Rough figures, taken from calculations and perturbed at random

crystal, space group, system, theory, remark, result
α-quartz SiO2, P3221, Sn occupying one Si site with substitutional C on the Si site as its nearest neighbour, approximate HSE06, the host may rearrange around C_Si–Sn_Si(-1), 0/-1 ionization level above the VBM 5.85 eV
baddeleyite-type HfO2, -, nearest-neighbor pair of a Zr_Hf substitution and W on the Hf site, approximate HSE06, -, "energy lowering upon pairing, W_Hf(+1) + Zr_Hf(0) → W_Hf–Zr_Hf(+1) 0.01 eV"
WS2, P63/mmc, "Si migration by the interstitial mechanism, bulk 2H, charge 0", approximate r2SCAN, -, activation energy for migration (within the (0 0 1) plane) 0.36 eV
bixbyite Y2O3, -, substitutional Al on the Y site with one Ca atom in place of a host Y atom as its nearest neighbour, approximate HSE06, -, binding energy evaluated at mid-gap 0.16 eV
"SiGe, ordered as zinc blende (the real alloy is random)", -, Pd in interstitial configuration in the 0 charge state, approximate r2SCAN, -, kinetic barrier to long-range diffusion (in all three dimensions) 0.22 eV
BN, F-43m, one O atom in place of a host N atom directly beside Be substituting for B, approximate HSE06, -, neutral complex dissociation energy 6.95 eV
zinc-blende GaAs, -, S on As's site next to a vacancy of Ga, approximate HSE06, v_Ga can rearrange into a lower defect, stabilization energy of the pair in S_As(+1) + v_Ga(-2) → S_As–v_Ga(-1) 1.36 eV
wurtzite GaN, -, 0 state of O atom at an interstitial site, approximate HSE06, -, hopping barrier for long-range diffusion (within the (0 0 1) plane) 2 eV
bulk 2H-WSe2, -, N on Se's site next to Nb on W's site, approximate HSE06, -, binding energy for N_Se(0) + Nb_W(-1) → N_Se–Nb_W(-1) 0.48 eV
SnO2, P42/mnm, "Sb_int carrying total charge +5, rutile", approximate r2SCAN, "In r2SCAN a form with the displaced host atom further from the guest, or the host further rearranged, lies up to 0.4 eV below the lowest compact form", long-range migration barrier (along [0 0 1]) 1.54 eV
β-Si3N4, -, Si at a site normally held by N directly beside O on the N sublattice, approximate HSE06, -, transition level above valence band (-1/-2) 4.48 eV
hexagonal La2O3, P-3m1, interstitial O, approximate HSE06, the host may rearrange around O_i(+2), transition level above valence band (+2/0) 0.46 eV
rhombohedral LaAlO3, -, complex of Si replacing an Al atom and the Al vacancy, approximate HSE06, the host may rearrange around Si_Al–v_Al(+2); the host may rearrange around Si_Al–v_Al(+1), transition level below conduction band (+2/+1) 4.88 eV
4H-SiC, -, interstitial H immediately neighbouring one Be atom in place of a host Si atom, approximate HSE06, -, charge-conserving binding energy for Be_Si(-2) + H_i(+1) → Be_Si–H_i(-1) 3.16 eV
α-Al2O3, R-3c, Cl atom occupying an O site paired with Zr replacing an Al atom, approximate HSE06, Cl_O–Zr_Al(-2) has rearranged away from the named sites; the host may rearrange around Cl_O–Zr_Al(-2); some electrons of Cl_O–Zr_Al(-3) may be the host's own, energy of the -2/-3 transition above the valence band top 8 eV
anatase TiO2, I41/amd, F-on-O substitution and Al at a site normally held by Ti side by side, approximate HSE06, -, transition level below conduction band (+1/0) 2.93 eV